ML estimates for possibly hypothetical materials (not calculations).

When KNb0.5Sb0.5O3/CaHf0.75Ti0.25O3 on LaSc0.25In0.75O3(001) is calculated with an ML model of a dielectric-dependent hybrid+SOC (remark: this method failed a lab check), the valence band step from CaHf0.75Ti0.25O3 to KNb0.5Sb0.5O3 is 0.01 eV.
When PdTe5 [P2/m] is calculated with ML-DFT (r2SCAN), the formation energy per atom is -0.12 eV per atom.
We ran ML-r2SCAN+rVV10 on C30H15IN9 [P1] and found that its conduction-band effective mass is 5.3 m_0.
When one ruthenium and one iodine atom with their lattice sites swapped in Sr2RuO6I [P4/nmm] (charge: 0) is calculated with ML-DFT (r2SCAN), the energy cost of swapping two nearby atoms is 4.05 eV.
When NaCaSrScSi4S12 [C2] is calculated with ML-DFT (r2SCAN), the effective mass of a hole (m*_h) is 2.74 m_0.
We ran ML-DFT (r2SCAN) on Au dissolved in Cu at 800 K and found that its Gibbs free energy of grain boundary segregation is -0.32 eV.
We ran ML-r2SCAN+U on the (100) face of Ac2W2O7 [I4_1/a] and found that its IP is 3.45 eV.
We ran ML-DFT (r2SCAN) on a-Hf10Ge55B35 (at.%) (remark: a learned potential made the glass; the modulus is about 15% above a fully relaxed glass's) and found that its modulus of elasticity is 109 GPa.